Crystal  Space group  Functional  Result
SnGeVO6  P42nm  ML-r2SCAN+U and HSE06  high-frequency dielectric constant 4.99
strontium hafnium selenide  Pnma, orthorhombic  ML-r²SCAN  r2SCAN-calculated ε_inf 8.3
NaIrS2  P-3m1, trigonal  ML-r2SCANh  high-frequency dielectric constant 7.96
Cs2CoSiO4  Cmc2_1, orthorhombic  ML-r2SCAN+U and HSE06  high-frequency dielectric constant 2.88
ZnB3N3Te  P-3, trigonal  ML-HSE  high-frequency dielectric constant 5.12
ordered MnGe2Te1.6Se2.4  Cc, monoclinic  ML-HSE  high-frequency dielectric constant 12.8
ordered Ca0.5Sr0.5O  P4/mmm, tetragonal  ML-r²SCAN  r2SCAN-calculated ε_inf 3.52
BiGeSbO5  Cmce  ML-r²SCAN  r2SCAN-calculated ε_inf 4.83
Zn2Sn3Nb2O13  P-1, triclinic  ML-r²SCAN  r2SCAN-calculated ε_inf 4.67
SrPdSc2O6  P2_1/c, monoclinic  ML-r²SCAN  r2SCAN-calculated ε_inf 5.47
lutetium niobate  P2/c, monoclinic  ML-HSE  high-frequency dielectric constant 4.41
WN2  P-6m2  ML-r²SCAN  r2SCAN-calculated ε_inf 13.1
Sr2BiScO6  Fm-3m, cubic  ML-r2SCANh  high-frequency dielectric constant 4.12
ZnBeTe2  I-42d, tetragonal  ML-HSE  high-frequency dielectric constant 7.12
Ag4HfTe4  I-42m, tetragonal  ML-r2SCAN+U and PBEsol+U  high-frequency dielectric constant 8.5
C2H2KN9  P2_1/c, monoclinic  ML-HSE  high-frequency dielectric constant 2.57
FeAlBO4  P1, triclinic  ML-HSE  high-frequency dielectric constant 3.23
Cs6HfTi2O9  Cmce, orthorhombic  ML-r²SCAN  r2SCAN-calculated ε_inf 3.06
ordered AlAs0.5P0.5  I-42d, tetragonal  ML-r²SCAN  r2SCAN-calculated ε_inf 7.83
NaMnSb  P4/nmm, tetragonal  ML-HSEsol  high-frequency dielectric constant 8.6
BaCuCrF7  C2, monoclinic  ML-HSE  high-frequency dielectric constant 2.40
germanium telluride  P-6m2, hexagonal  ML-r2SCAN and r2SCAN+rVV10  high-frequency dielectric constant 31.7
ZnIr2S5  P21/m  ML-r2SCAN and r2SCAN+rVV10  high-frequency dielectric constant 11.5
Li2ZnSe2  P3m1, trigonal  ML-r²SCAN  r2SCAN-calculated ε_inf 5.38